| Crystal | Symmetry | Case | Functional | Remark | Result |
|---|---|---|---|---|---|
| CoSi₂/AlGaN₂(101̄0) interface | - | - | ML-r2SCAN | - | interface energy 1.91 J/m^2 |
| BiBS3 | P21/c | interstitial B | ML-HSE06 | further charges may be stable | acceptor ionization energy (0/−1) 1.91 eV |
| Ga2O3 | Pccn | interstitial O, in the growth that favours it most | ML-r²SCAN with HSE06 band edges | further charges may be stable | ΔHf (EF = E_VBM + Eg/2) 3.99 eV |
| Co4GeP3 | P21/m | (10-2) surface | ML-RPBE | - | H adsorption energy (RPBE) -0.21 eV |
| Li3BN2 | P21/c | - | ML-r2SCAN | - | me* 0.79 m_0 |
| a-ZnSiWOx (Zn:Si:W = 65:23:12) | - | - | ML-r2SCAN | a learned potential made the glass | low-frequency dielectric constant 10.4 |
| (101) Fe₄SiAs₃ surface | Pm, #6 | - | ML-r2SCAN | - | E_surf 1.10 J/m^2 |
| CoAlGe | Pnma, #62 | - | ML-r2SCAN | - | rigidity modulus 71 GPa |
| trigonal Ta₂C(0001) contact on tetragonal BaWO₄(101), fit 3 | - | - | ML-r²SCAN+rVV10 with HSE06 band edges | this method failed a lab check | Schottky barrier to the conduction band 1.04 eV |
| amorphous Ga51Al49 oxide | - | - | ML-r2SCAN | a learned potential made the glass | per-atom formation energy -2.67 eV per atom |
| amorphous Al46Ti35B19 oxide | - | - | ML-r²SCAN with HSE06's shift | a learned potential made the glass; this method failed a lab check | estimated Tauc gap 4.25 eV |
| AcFeIO₆ | P312, #149 | T/K = 300 | ML-r2SCAN | - | lattice thermal conductivity κl in the absence of isotopic disorder 4.6 W m-1 K-1 |
| orthorhombic Bi₂S₃(100) on top of face-centered cubic Pb(111) | - | - | ML-r²SCAN+rVV10 | this method failed a lab check | work of separation W_sep 0.49 J/m^2 |
| Pd₄Ru₉Pt₉O₆ | Immm, #71 | - | ML-r2SCAN | - | plasma frequency 3.47 eV |
| double-layer HfNCl | - | - | ML-r²SCAN+rVV10 | this method failed a lab check | ideal work of separation 0.251 J/m^2 |
| (101̄3) YFe₂GeC surface | P6̄m2, #187 | - | ML-r2SCAN | - | r²SCAN adsorption energy of CO -2.37 eV |
| K2Mg3S4 | Cm | - | ML-r²SCAN+rVV10 | - | εs 8.2 |
| RbLiTi₄N₆ | F4̄3m, #216 | - | ML-r2SCAN | - | me* 0.67 m_0 |
| LaIn₀.₅Sc₀.₅O₃/Ba₀.₅Pb₀.₅Zr₀.₇₅Ge₀.₂₅O₃ heterostructure, coherently strained to (001)-oriented Y₀.₅Bi₀.₅ScO₃ | - | - | an ML model of a dielectric-dependent hybrid + SOC | this method failed a lab check | ΔEc (Ba₀.₅Pb₀.₅Zr₀.₇₅Ge₀.₂₅O₃ relative to LaSc₀.₅In₀.₅O₃) -1.69 eV |
| CsC₂AsH₆S₂ | C2/c, #15 | - | ML-r2SCAN | without LO-TO splitting | maximum zone-center phonon frequency (no LO-TO splitting) 3124 cm-1 |
| Cu2SiO4 | R-3m | - | ML-r²SCAN+U and PBEsol+U | - | εs 7.3 |
| a-Si–As–Se–S (11 at.% Si, 32 at.% As, 34 at.% Se and 23 at.% S) | - | - | an ML model of a learned potential | - | density 3.36 g/cm3 |
| WTcCN | P63/mmc | - | ML-r2SCAN | - | rigidity modulus 242 GPa |
| cubic Na₂Se(110)/orthorhombic LaYO₃(100) stack | - | - | ML-r²SCAN+rVV10 with HSE06 band edges | - | ΔEv (Na₂Se relative to LaYO₃) 0.95 eV |